Surrogate-model predictions

- TaGe$_{2}$(10$\bar{1}$0) [P6$_{2}$22] grown on CaCl$_{2}$(100) [Pnnm]: estimated r²SCAN+rVV10 (remark: this method failed a lab check: work of separation) ideal work of separation 0.8 J/m2
- Ti$_{6}$Ge$_{5}$(010) [Ibam] grown on Ni$_{2}$Si(001) [Pnma]: estimated r²SCAN+rVV10 ideal work of separation 3.3 J/m2
- Pna21 MgSiN2(100) on P42/mnm SnO2(100): estimated r²SCAN+rVV10 ideal work of separation 2.7 J/m2
- Ta$_{2}$C(0001) [P$\bar{3}$m1] grown on TiB$_{2}$(10$\bar{1}$1) [P6/mmm]: estimated r²SCAN+rVV10 ideal work of separation 5 J/m2
- ZrSi$_{2}$(010) [Cmcm] grown on Th(100) [Fm$\bar{3}$m]: estimated r²SCAN+rVV10 ideal work of separation 3.6 J/m2
- Nb(110) on a KCl(001) substrate: estimated r²SCAN+rVV10 (remark: this method failed a lab check: a work of adhesion's change between two substrates) ideal work of separation 0.4 J/m2
- VIr$_{3}$(100) [Pm$\bar{3}$m] grown on ZrO$_{2}$(100) [P4$_{2}$/nmc]: estimated r²SCAN+rVV10 (remark: this method failed a lab check: work of separation) ideal work of separation 2.4 J/m2
- PrB$_{6}$(111) [Pm$\bar{3}$m] grown on NaBr(100) [Fm$\bar{3}$m]: estimated r²SCAN+rVV10 (remark: this method failed a lab check: work of separation) ideal work of separation 0.3 J/m2
- Ni(001) on an α-silicon nitride-structured Si$_{3}$N$_{4}$(10$\bar{1}$0) substrate: estimated r²SCAN+rVV10 (remark: this method failed its lab check) ideal work of separation 2.7 J/m2
- KNdTe$_{2}$(10$\bar{1}$4) [R$\bar{3}$m] grown on NiF$_{2}$(110) [P4$_{2}$/mnm]: estimated r²SCAN+rVV10 ideal work of separation 0.6 J/m2
- TiSe$_{2}$(0001) [P$\bar{3}$m1] grown on RbLaO$_{2}$(0001) [R$\bar{3}$m]: estimated r²SCAN+rVV10 (remark: this method failed a lab check: work of separation) ideal work of separation 0.4 J/m2
- TiAl(101) on a 4H-structured SiC(10$\bar{1}$0) substrate: estimated r²SCAN+rVV10 (remark: this method failed its lab check) ideal work of separation 3.3 J/m2
- TaIr$_{3}$(111) [Pm$\bar{3}$m] grown on DyH$_{2}$(111) [Fm$\bar{3}$m]: estimated r²SCAN+rVV10 ideal work of separation 3.2 J/m2
- Ta(110) on a BaSO$_{4}$(100) substrate: estimated r²SCAN+rVV10 (remark: this method failed a lab check: a work of adhesion's change between two substrates) ideal work of separation 0.8 J/m2
- Ca$_{3}$BiN(110) [Pm$\bar{3}$m] grown on AgBr(100) [Fm$\bar{3}$m]: estimated r²SCAN+rVV10 ideal work of separation 1.3 J/m2
- Cu$_{2}$ZnSnS$_{4}$(100) [I$\bar{4}$] grown on PrN(100) [Fm$\bar{3}$m]: estimated r²SCAN+rVV10 ideal work of separation 0.9 J/m2
- IrO$_{2}$(110) [P4$_{2}$/mnm] grown on CoSi(110) [P2$_{1}$3]: estimated r²SCAN+rVV10 ideal work of separation 3 J/m2
- Rb$_{2}$TeCl$_{6}$(111) [Fm$\bar{3}$m] grown on Sb$_{2}$Te$_{2}$Se(0001) [R$\bar{3}$m]: estimated r²SCAN+rVV10 ideal work of separation 0.2 J/m2
- Ti(10$\bar{1}$1) [P6$_{3}$/mmc] grown on YGe(010) [Cmcm]: estimated r²SCAN+rVV10 ideal work of separation 3.1 J/m2
- ScGe(111) [Cmcm] grown on Ca$_{3}$Ti$_{2}$O$_{7}$(110) [Cmc2$_{1}$]: estimated r²SCAN+rVV10 (remark: this method failed a lab check: work of separation) ideal work of separation 1 J/m2
- SrF$_{2}$(110) [Fm$\bar{3}$m] grown on Cu$_{3}$TaTe$_{4}$(110) [P$\bar{4}$3m]: estimated r²SCAN+rVV10 ideal work of separation 0.5 J/m2
- V(110) [Im$\bar{3}$m] grown on SnSb$_{2}$Te$_{4}$(0001) [R$\bar{3}$m]: estimated r²SCAN+rVV10 (remark: this method failed a lab check: work of separation) ideal work of separation 2.3 J/m2
- Pt(111) on a NiGe(011) substrate: estimated r²SCAN+rVV10 (remark: this method has passed no lab check, and failed one on pairs that react) ideal work of separation 3.4 J/m2
- Fm-3m Au(110) on P-3m1 SrMg2Sb2(0001): estimated r²SCAN+rVV10 (remark: this method failed a lab check: work of separation) ideal work of separation 1.9 J/m2
- P4/mmm FePt(101) on Pm-3m HoRh(111): estimated r²SCAN+rVV10 ideal work of separation 3.4 J/m2
- LaRh(010) [Cmcm] grown on VP(10$\bar{1}$0) [P6$_{3}$/mmc]: estimated r²SCAN+rVV10 ideal work of separation 1.9 J/m2
- MoS$_{2}$(0001) [R3m] grown on SrMoO$_{4}$(101) [I4$_{1}$/a]: estimated r²SCAN+rVV10 ideal work of separation 0.3 J/m2
- YPt$_{3}$(100) [Pm$\bar{3}$m] grown on Cu$_{2}$CdSnTe$_{4}$(001) [I$\bar{4}$2m]: estimated r²SCAN+rVV10 (remark: this method failed a lab check: work of separation) ideal work of separation 2.1 J/m2
- ScNi$_{2}$(111) [Fd$\bar{3}$m] grown on Li$_{3}$Sb(111) [Fm$\bar{3}$m]: estimated r²SCAN+rVV10 (remark: this method failed a lab check: work of separation) ideal work of separation 1.7 J/m2
- C(0001) [P6$_{3}$/mmc] grown on Ir(111) [Fm$\bar{3}$m]: estimated r²SCAN+rVV10 ideal work of separation 0.6 J/m2
- Pm-3m HoTl(110) on Pm-3m ScRh3(111): estimated r²SCAN+rVV10 ideal work of separation 3.3 J/m2
- Ti$_{3}$Al(10$\bar{1}$0) [P6$_{3}$/mmc] grown on Ba$_{2}$ZrO$_{4}$(110) [I4/mmm]: estimated r²SCAN+rVV10 (remark: this method failed a lab check: work of separation) ideal work of separation 1.9 J/m2